ML estimates for materials that may not exist (not calculations):

Task: estimate the ML-r2SCAN+U result for LiCr2Fe3W3O15 [P-1].
Answer: formation energy from the elements -2.08 eV per atom

Q: What does ML-DFT-r2SCAN give for an orthorhombic Fe$_{2}$B$_{7}$AsW$_{2}$(102) slab [Pmmm]?
A: The work function φ is 4.74 eV.

Q: What does an ML model of the study of adsorption in HSE06 (starting from r2SCAN's structures) give for a rhombohedral Sc$_{2}$MoN$_{4}$(11$\bar{2}$0) slab [R3m]?
A: The energy of adsorption of CO from the Heyd–Scuseria–Ernzerhof (HSE06) functional is -1.40 eV.

Task: estimate the ML-HSE06 with spin–orbit coupling result for the junction between GaPSb (68.75% Sb) and Si$_{0.09375}$Ge$_{0.78125}$Sn$_{0.125}$, (001) orientation, at the in-plane lattice constant of GaAs (remark: this method failed a lab check).
Answer: barrier height for electrons going from GaP$_{0.3125}$Sb$_{0.6875}$ to Si$_{0.09375}$Ge$_{0.78125}$Sn$_{0.125}$ -0.26 eV

Task: estimate the ML-r2SCAN+rVV10 result for β-Ta$_{2}$N(10$\bar{1}$0) on a D03 LaMg$_{3}$(111) substrate (remark: this method failed a lab check).
Answer: work of separation 3.02 J m-2

Q: What does ML-DFT-r2SCAN give for monoclinic AlZn$_{2}$GaP$_{2}$S$_{2}$ [P2/m]?
A: The electronic dielectric constant is 6.73.

Task: estimate the ML-HSE06 with spin–orbit coupling result for Al0.625Ga0.375As0.25Sb0.75/In0.8125Ga0.1875P on GaAs0.8125Sb0.1875(001) (remark: this method failed a lab check).
Answer: barrier height for electrons going from Al$_{0.625}$Ga$_{0.375}$As$_{0.25}$Sb$_{0.75}$ to In$_{0.8125}$Ga$_{0.1875}$P -0.40 eV

Q: What does ML-DFT-r2SCAN give for ScSn23O47F [Amm2]?
A: The formation energy from the elements is -1.90 eV per atom.

Task: estimate the ML-r2SCAN+rVV10 result for a rhombohedral InSi$_{6}$Te$_{8}$(0001) slab [R$\bar{3}$].
Answer: E$_{surf}$ 0.17 J m-2

Task: estimate the ML-DFT-r2SCAN result for a tetragonal Ba$_{4}$Al$_{6}$WO$_{16}$(110) slab [I$\bar{4}$m2].
Answer: ionisation energy 5.02 eV

Task: estimate the ML-HSE06 with spin–orbit coupling result for Hg0.1875Zn0.8125S0.125Te0.875/Ge on Si(001) (remark: this method failed a lab check).
Answer: barrier height for holes going from Hg$_{0.1875}$Zn$_{0.8125}$S$_{0.125}$Te$_{0.875}$ to Ge -0.23 eV

Task: estimate the ML-r2SCAN+rVV10 result for monolayer BiOCl on Mo(110).
Answer: unrelaxed work of adhesion 0.89 J m-2

Task: estimate the ML-r2SCAN with hybrid band edges result for amorphous Si$_{0.6}$Ca$_{0.4}$O$_{1.6}$ in contact with GaN (remark: a learned potential made the glass; this method failed a lab check).
Answer: barrier height for electrons going from GaN to Si$_{0.6}$Ca$_{0.4}$O$_{1.6}$ 3.10 eV

Q: What does ML-r2SCAN+rVV10 give for rhombohedral RbNdS$_{2}$ [R$\bar{3}$m] (300 K)?
A: The lattice contribution to thermal conductivity in the isotopically pure limit is 3.9 W/mK.

Task: estimate the ML-DFT-r2SCAN result for a dilute Hg solute in Sn [P63/mmc].
Answer: heat of solution with respect to the pure elemental solute 0.50 eV

Task: estimate the ML model of a learned potential result for amorphous Ge28As22Te50.
Answer: specific mass 5.18 g/cm3

Q: What does ML-r2SCAN+rVV10 give for cubic ZnS(100) on a trigonal Ti$_{6}$O(0001) substrate (remark: this method failed a lab check)?
A: The work of separation is 3.41 J m-2.

Q: What does ML-r2SCAN+rVV10 with HSE06 band edges give for an Ag-on-Sn antisite (Ag$_{Sn}$) in orthorhombic Ag$_{2}$SnTe$_{2}$Se [Cmc2$_{1}$] (Δμ at the growth limit of lowest defect ΔH$_{f}$) (remark: further charges may be stable)?
A: The formation energy (E$_{F}$ = E$_{g}$/2) is 1.19 eV.

Q: What does ML-DFT-r2SCAN give for ScNiCu4Ti2 [P4/mmm]?
A: The bulk elastic modulus is 141 GPa.

Task: estimate the ML-DFT-HSE06 result for monoclinic NaLi$_{2}$Rh$_{3}$O$_{6}$ [C2/m].
Answer: estimated energy gap 3.30 eV

Task: estimate the ML-DFT-r2SCAN result for monoclinic Sr$_{3}$Hf$_{2}$TiAs$_{6}$ [C2/m].
Answer: estimated energy gap 0.00 eV

Task: estimate the ML-DFT-r2SCAN result for NbPd6Zn [P4/mmm].
Answer: modulus of rigidity (G) 74 GPa

Q: What does ML-r2SCAN+rVV10 give for W(110)/C54-structured TiSi$_{2}$(111) (remark: this method failed a lab check)?
A: The work of separation is 4.30 J m-2.

Task: estimate the ML-DFT-HSE06 result for tetragonal Ca$_{2}$MgGe$_{2}$O$_{7}$ [P$\bar{4}$2$_{1}$m].
Answer: electronic dielectric constant 2.81

Q: What does ML-DFT-HSE06 give for orthorhombic SrGeAs$_{2}$S$_{7}$ [Pccn]?
A: The electronic dielectric constant is 5.27.

Task: estimate the ML-DFT-r2SCAN result for a trigonal Sr$_{8}$Zr$_{3}$Sb$_{4}$O$_{24}$(0001) slab [P$\bar{3}$m1].
Answer: ionisation energy 5.16 eV

Task: estimate the ML model of a dielectric-dependent hybrid with spin–orbit coupling result for the junction between PbSnO$_{3}$ and LaScO$_{3}$, (001) orientation, at the in-plane lattice constant of LaInO$_{3}$ (remark: this method failed a lab check).
Answer: barrier height for electrons going from PbSnO$_{3}$ to LaScO$_{3}$ 2.61 eV

Task: estimate the ML-DFT-r2SCAN result for SiAlTiO$_{x}$ glass (Si:Al:Ti = 71:24:5) (remark: a learned potential made the glass).
Answer: form. energy -2.95 eV per atom

Q: What does ML-DFT-r2SCAN give for glassy Ni–Mo (69 at.% Ni and 31 at.% Mo) (remark: a learned potential made the glass)?
A: The energy of formation from the elements is 0.12 eV per atom.

Q: What does ML-DFT-r2SCAN give for monoclinic Pd$_{13}$Al$_{2}$ [C2/m]?
A: The bulk elastic modulus is 179 GPa.

Q: What does ML-r2SCAN+rVV10 give for triclinic MnC10O2P8H8 [P-1, No. 2]?
A: The estimated energy gap is 2.10 eV.

Task: estimate the ML-r2SCAN with HSE06's shift result for silicon potassium germanium oxide glass (K/(Si+K+Ge) = 0.1, Ge/(Si+K+Ge) = 0.04) (remark: a learned potential made the glass; this method failed a lab check).
Answer: estimated Tauc optical gap 6.59 eV